Q: What does ML-r²SCAN+rVV10 give for the S_Sr–Sr_S double antisite in SrCr6S8 [No. 148] (charge: 0)?
A: The total energy change on exchanging the positions of two nearby atoms is 4.31 eV.

Task: estimate the ML-r²SCAN result for Mg and Sc on each other's sites in Sc4MgO [C2/c] (charge: 0).
Answer: total energy change on exchanging the positions of two nearby atoms 0.36 eV

Q: What does ML-r²SCAN give for the Bi_Ta–Ta_Bi double antisite in alpha-bismuth tantalate (charge: 0)?
A: The total energy change on exchanging the positions of two nearby atoms is 2.60 eV.

Q: What does ML-r²SCAN give for Mn and Mg on each other's sites in MnMg3 [I4/mmm] (charge: 0)?
A: The total energy change on exchanging the positions of two nearby atoms is 0.18 eV.

Q: What does ML-r²SCAN give for the Ag_La–La_Ag double antisite in LaAg2Zn4 [No. 139] (charge: 0)?
A: The total energy change on exchanging the positions of two nearby atoms is 1.70 eV.

Q: What does ML-r²SCAN+rVV10 give for the Nb_Te–Te_Nb double antisite in Nb2Te3 [No. 12] (charge: 0)?
A: The total energy change on exchanging the positions of two nearby atoms is 4.70 eV.

Task: estimate the ML-r²SCAN result for the Be_Si–Si_Be double antisite in Ba3Be2Si2 [No. 166] (charge: 0).
Answer: total energy change on exchanging the positions of two nearby atoms 1.07 eV

Task: estimate the ML-r²SCAN result for Pt and Co on each other's sites in ScCo2Pt [P4mm] (charge: 0).
Answer: total energy change on exchanging the positions of two nearby atoms 0.25 eV